| Formula | Symmetry | Case | Theory | Remark | Result |
|---|---|---|---|---|---|
| Ti₂Ru₂Sr | Fddd, no. 70 | (010) face | ML-r2SCAN meta-GGA | - | E_surf 1.3 J m⁻² |
| CuBTeS | Cc, no. 9 | antimony on the copper site (SbCu) | ML-HSE06 hybrid DFT | further charges may be stable | (0/+1) level relative to the valence band maximum 0.9 eV |
| In3Ge2 | P21/m | (001) surface | ML-r2SCAN meta-GGA | - | E_vac − EF 4.1 eV |
| bilayer VBr | - | - | ML-r2SCAN+rVV10 | this method failed a lab check | interlayer separation energy 0.25 J m⁻² |
| BaLaAuSeS2 | Cmcm | - | ML-r2SCAN+rVV10 | - | hole mass 0.9 m₀ |
| HfO₂ with a largely disordered Cd₃Al metal gate, with 4.5 O/nm² at the interface | - | - | ML-r2SCAN meta-GGA | a learned potential made the glass | ideal work of separation with unrelaxed surfaces 3.5 J m⁻² |
| Ga3Se2 | R-3m | (01-18) surface | ML-r2SCAN+rVV10 | - | E_vac − EF 4.5 eV |
| Cs2RbSr3As3 | Pm-3m | at 300 K | ML-r2SCAN meta-GGA | - | isotopically pure lattice thermal conductivity 0.7 W/m·K |
| Ba2ZnMoO6 | Fm-3m | F on O's site | ML-r2SCAN with HSE06 band edges | further charges may be stable | (0/+1) level relative to the valence band maximum 3.1 eV |
| a-NiTaBTe (atomic ratio Ni:Ta:B:Te = 43:7:29:21) | - | - | ML-r2SCAN meta-GGA | a learned potential made the glass | per-atom formation energy -0.1 eV atom⁻¹ |
| SiO₂ with an AlNi metal gate | - | - | ML-r2SCAN meta-GGA | a learned potential made the glass | ideal work of separation with unrelaxed surfaces 0.6 J m⁻² |
| osmium monosilicide (OsSi) | P2₁3, no. 198 | - | ML-r2SCAN, quasi-harmonic to first order | - | direction-averaged linear expansion coefficient αL(300 K) computed with the r2SCAN functional 4 ppm/K |